Properties predicted by machine learning (not first-principles results).

According to an ML model of a dielectric-dependent hybrid with spin–orbit coupling, a Pb0.5Sr0.5SnO3/Ba0.5Sr0.5Hf0.75Ti0.25O3 heterostructure, coherently strained to (001)-oriented SrTiO3 (remark: this method failed a lab check) has a valence-band offset (Sr0.5Pb0.5SnO3 minus Ba0.5Sr0.5Hf0.75Ti0.25O3) of 0.91 eV.
At the ML model of a dielectric-dependent hybrid with spin–orbit coupling level, PbTiO3/AgTa0.5Nb0.5O3 on LaGaO3(001) (remark: this method failed a lab check) shows a valence-band offset (PbTiO3 minus AgTa0.5Nb0.5O3) of 0.39 eV.
According to an ML model of a dielectric-dependent hybrid with spin–orbit coupling, a β-Ga0.75Al1.25O3/β-Ga1.25Al0.75O3 heterostructure, coherently strained to (001)-oriented β-Ga2O3 (remark: this method failed a lab check) has a valence-band offset (β-Al1.25Ga0.75O3 minus β-Al0.75Ga1.25O3) of -0.14 eV.
At the ML model of a dielectric-dependent hybrid with spin–orbit coupling level, YScO3/CaTiO3 on Sr0.5Ca0.5TiO3(001) (remark: this method failed a lab check) shows a valence-band offset (YScO3 minus CaTiO3) of -0.03 eV.
According to an ML model of a dielectric-dependent hybrid with spin–orbit coupling, a Ba0.5Ca0.5Sn0.5Ti0.5O3/KNbO3 heterostructure, coherently strained to (001)-oriented NdScO3 (remark: this method failed a lab check) has a valence-band offset (Ba0.5Ca0.5Sn0.5Ti0.5O3 minus KNbO3) of -0.42 eV.
At the ML model of a dielectric-dependent hybrid with spin–orbit coupling level, a β-Ga0.5Al1.5O3/β-In0.5Al1.5O3 heterostructure, coherently strained to (001)-oriented β-Al0.25Ga1.75O3 (remark: this method failed a lab check) shows a valence-band offset (β-Al1.5Ga0.5O3 minus β-Al1.5In0.5O3) of -0.08 eV.
According to an ML model of a dielectric-dependent hybrid with spin–orbit coupling, BaTiO3/Ca0.5Pb0.5Sn0.5Ti0.5O3 on BiAl0.75Sc0.25O3(001) (remark: this method failed a lab check) has a valence-band offset (BaTiO3 minus Ca0.5Pb0.5Sn0.5Ti0.5O3) of -1.04 eV.
At the ML model of a dielectric-dependent hybrid with spin–orbit coupling level, a KNbO3/YLu0.5Sc0.5O3 heterostructure, coherently strained to (001)-oriented Ba0.5Pb0.5HfO3 (remark: this method failed a lab check) shows a valence-band offset (KNbO3 minus YSc0.5Lu0.5O3) of 0.19 eV.
At the ML model of a dielectric-dependent hybrid with spin–orbit coupling level, LaSc0.75In0.25O3/Ba0.5Sr0.5TiO3 on LSAT(001) (remark: this method failed a lab check) shows a valence-band offset (LaSc0.75In0.25O3 minus Ba0.5Sr0.5TiO3) of -0.17 eV.
According to an ML model of a dielectric-dependent hybrid with spin–orbit coupling, an AgNbO3/LaScO3 heterostructure, coherently strained to (001)-oriented SrTiO3 (remark: this method failed a lab check) has a valence-band offset (AgNbO3 minus LaScO3) of 0.85 eV.
At the ML model of a dielectric-dependent hybrid with spin–orbit coupling level, a β-AlGa0.5In0.5O3/β-AlGaO3 heterostructure, coherently strained to (010)-oriented β-Al2O3 (remark: this method failed a lab check) shows a valence-band offset (β-AlIn0.5Ga0.5O3 minus β-AlGaO3) of 0.09 eV.
At the ML model of a dielectric-dependent hybrid with spin–orbit coupling level, a BaSnO3/Na0.5K0.5SbO3 heterostructure, coherently strained to (001)-oriented SrSn0.5Ti0.5O3 (remark: this method failed a lab check) shows a valence-band offset (BaSnO3 minus K0.5Na0.5SbO3) of -0.07 eV.
At the ML model of a dielectric-dependent hybrid with spin–orbit coupling level, a β-Al0.25In0.5Ga1.25O3/β-Al1.25In0.25Ga0.5O3 heterostructure, coherently strained to (001)-oriented β-Al1.25In0.25Ga0.5O3 (remark: this method failed a lab check) shows a valence-band offset (β-Al0.25In0.5Ga1.25O3 minus β-Al1.25In0.25Ga0.5O3) of 0.45 eV.
At the ML model of a dielectric-dependent hybrid with spin–orbit coupling level, a β-Ga1.75Al0.25O3/β-In0.5Al0.5GaO3 heterostructure, coherently strained to (001)-oriented β-Al1.5In0.5O3 (remark: this method failed a lab check) shows a valence-band offset (β-Al0.25Ga1.75O3 minus β-Al0.5In0.5GaO3) of -0.22 eV.
At the ML model of a dielectric-dependent hybrid with spin–orbit coupling level, SrZr0.75Sn0.25O3/Ca0.5Pb0.5ZrO3 on La0.5Y0.5LuO3(001) (remark: this method failed a lab check) shows a valence-band offset (SrZr0.75Sn0.25O3 minus Ca0.5Pb0.5ZrO3) of -1.47 eV.
According to an ML model of a dielectric-dependent hybrid with spin–orbit coupling, LaInO3/SrZrO3 on SrTiO3(001) (remark: this method failed a lab check) has a valence-band offset (LaInO3 minus SrZrO3) of 0.76 eV.